stack with a mixed oxide of europium (75%) and lanthanum (25%) between amorphous SiO2 and amorphous HfO2 / ML-r2SCAN meta-GGA (remark: a learned potential made the glass; this method failed a lab check; the HfO2 is largely crystalline) / threshold shift -0.465 V
Sr3Pt8Bi (space group No. 160) / ML-r2SCAN meta-GGA / bulk modulus 136 GPa
GaTe monolayer in contact with Ti3C2Cl2 / ML-r²SCAN+rVV10 with HSE06 band edges (remark: this method failed a lab check) / electron barrier 1.04 eV
Bi2Te3 monolayer in contact with Ag(111) / ML-r²SCAN+rVV10 with HSE06 band edges (remark: this method failed a lab check) / electron barrier -0.83 eV
Nd2TeO6 (space group No. 19) / ML-r2SCAN meta-GGA / mean electron effective mass 0.66 electron masses
Ca(111)/BeO(10−10) (wurtzite structure) / ML-r²SCAN+rVV10 with HSE06 band edges / electron barrier 3.89 eV
NaInS2(10-11) (R-3m)/GdAlO3(100) (Pnma) stack / ML-r²SCAN+rVV10 (remark: this method failed a lab check) / work of separation 0.80 J/m²
Al2In3SbS9 (space group No. 36) / ML-r2SCAN meta-GGA / bulk modulus 34.9 GPa
Cu7Ge (space group No. 225) / ML-r2SCAN meta-GGA / resistivity at 300 K 6.3 μΩ cm
BeZnSe2 (space group No. 160), Se(i) migration, path: the easiest / ML-r²SCAN+rVV10 on a learned potential's paths / migration barrier 0.20 eV
(0001) ZnW surface (space group No. 156) / ML-RPBE / adsorption energy of H by RPBE -0.06 eV
MnLaAuSSe2 (space group No. 63) / ML-r²SCAN+rVV10 / mean electron effective mass 1.16 electron masses
NiReF8 (space group P42/mnm) / ML-r²SCAN+rVV10 / formation energy -2.32 eV per atom
K0.5Ag0.5TaO3/LaAl0.75Sc0.25O3 heterostructure (substrate: CaTiO3(001)) / an ML model of a dielectric-dependent hybrid with spin–orbit coupling (remark: this method failed a lab check) / hole barrier from the first layer into the second 0.44 eV
BaGa2La2O7 (space group R32) / ML-r2SCAN meta-GGA / static dielectric constant 23.9
Cs3La2YO6 (space group No. 12) / ML-HSE06 hybrid DFT / estimated band gap 4.08 eV